formula	space group	system	theory	workfunction [eV]
W5Si3 (pentatungsten trisilicide)	P4/mmm	(1 0 4) surface	ML-r2SCAN	4.70
intermetallic Ni5Cu4	I4/mmm	(0 0 1) surface	ML-r2SCAN	4.60
platinum boride (Pt5B)	P21/c	(0 1 0) surface	ML-r2SCAN	5.40
SeIr2As2	I4/mmm	(1 0 3) surface	ML-r2SCAN+rVV10	4.97
manganese titanium selenide (MnTiSe3)	P21/m	(1 0 0) surface	ML-r2SCAN	5.23
CeOs2	P63/mmc	(10-12) surface	ML-r2SCAN	3.38
samarium magnesium antimonide (SmMgSb)	I4/mmm	(1 1 2) surface	ML-r2SCAN+rVV10	3.70
intermetallic BaLaAu10	Pmmm	(1 1 1) surface	ML-r2SCAN	3.87
intermetallic CoPdZn2	Fm-3m	(1 1 0) surface	ML-r2SCAN+rVV10	4.77
Ni7Cd	Fm-3m	(111) surface	ML-r2SCAN	4.66
scandium titanium tantalum carbide (ScTi7Ta8C16)	P-1	(-1 1 1) surface	ML-r2SCAN	3.64
calcium rhodium phosphide (Ca4RhP)	P4/mmm	(1 0 0) surface	ML-r2SCAN	2.60
intermetallic ZrSn2	P6222	(10-13) surface	ML-PBEsol	4.07
Ce2NiGa10	I4/mmm	(001) surface	ML-r2SCAN	3.92
FeP6W4C3	C2/m	(0 0 1) surface	ML-r2SCAN	5.20
Zn2GaCu4Ni	R-3	(10-17) surface	ML-r2SCAN	4.66
yttrium hafnium beryllium germanide (Y2HfBe4Ge2)	P63/mmc	(10-10) surface	ML-r2SCAN	3.48
intermetallic RhSr3	P42/mnm	(1 1 1) surface	ML-r2SCAN	2.52
intermetallic MnCu6Ga2	C2/m	(2 0 -3) surface	ML-r2SCAN	4.59
Mn2Ga5	P4/mbm	(201) surface	ML-r2SCAN	4.39
intermetallic TaRh2Pd	I4/mmm	(1 0 3) surface	ML-r2SCAN	4.46
CaNiPt2Sb2	P-3m1	(10-11) surface	ML-r2SCAN	4.11
La2Pt5Ge	Cm	(010) surface	ML-r2SCAN	3.85
intermetallic Mn2MoCo	Fm-3m	(2 1 0) surface	ML-r2SCAN+rVV10	4.14